Properties predicted by machine learning (not calculations).

With ML-r²SCAN, we obtain for Be3Co on amorphous SiO2 (remark: a learned potential made the glass) a unrelaxed work of separation of 2.03 J/m².
With ML-RPBE, we obtain for a (100)-oriented surface of Mg<sub>5</sub>Ga<sub>4</sub>Sn (P4/mmm) an adsorption energy of H by RPBE of 0.06 eV.
Calculations on the junction between KNbO<sub>3</sub> and BaSn<sub>0.75</sub>Ge<sub>0.25</sub>O<sub>3</sub>, coherently strained to (001)-oriented SrTiO<sub>3</sub> with an ML model of a dielectric-dependent hybrid with spin–orbit coupling (remark: this method failed a lab check) yield a hole barrier from the first layer into the second of 0.18 eV.
Calculations on the (100) surface of In4Sb3N (P-43m) with ML-r²SCAN yield a work function of 4.56 eV.
With ML-r2SCAN+rVV10 with HSE06 band edges, we obtain for a Rh atom occupying a Cs lattice site (Rh<sub>Cs</sub>) in CsSnTe<sub>2</sub> (P-1) (growth conditions giving the lowest defect formation energy) (remark: further charges may be stable) a formation energy with Fermi level in mid gap of 2.11 eV.
With ML-r²SCAN, we obtain for a neutral N vacancy in FeYN2 (P63/mmc) (N-rich) a formation energy of 1.58 eV.
Calculations on PbF<sub>4</sub>(001) [I4/mmm] on a Gd<sub>3</sub>NbO<sub>7</sub>(100) [Cmcm] substrate with ML-r2SCAN+rVV10 with HSE06 band edges (remark: 4f levels left out) yield a valence offset (film less substrate) of -2.90 eV.
With ML-r2SCAN+rVV10 with HSE06 band edges, we obtain for an As atom occupying a Se lattice site (As<sub>Se</sub>) in Cd<sub>2</sub>ZnSe<sub>3</sub> (Imm2) (remark: further charges may be stable) a transition level above valence band (0/-1) of 0.64 eV.
With an ML model of a dielectric-dependent hybrid with spin–orbit coupling, we obtain for the junction between BaTiO<sub>3</sub> and PbHfO<sub>3</sub>, coherently strained to (001)-oriented GdScO<sub>3</sub> (remark: this method failed a lab check) a hole barrier from the first layer into the second of -0.50 eV.
With ML-r²SCAN, we obtain for Sc3In2N5 (C2/m) an electron effective mass of 0.54 electron masses.
With ML-r²SCAN, we obtain for Be<sub>2</sub>SiO<sub>4</sub> (Imma) a static dielectric constant of 8.1.
With ML-r2SCAN+rVV10, we obtain for SrLu<sub>2</sub>S<sub>4</sub> (Cmcm) (calculated at 300 K) an isotopically pure lattice thermal conductivity of 3.8 W/(m K).
Calculations on a (10-10)-oriented surface of C<sub>8</sub>H<sub>6</sub>ClNO (P31m) with ML-r²SCAN yield an ionization energy of 5.56 eV.
With ML-r²SCAN, we obtain for the ZrC/GaAs(110) contact an interface energy of 0.34 J/m².
With an ML model of the study of adsorption in HSE06 (starting from r2SCAN's structures), we obtain for a (010)-oriented surface of CoNi<sub>2</sub>In<sub>3</sub> (Cmmm) an adsorption energy of H by HSE06 of -0.47 eV.
Calculations on Fe<sub>3</sub>SnSi (P4/nmm) with ML-r²SCAN yield a plasma frequency of 3.84 eV.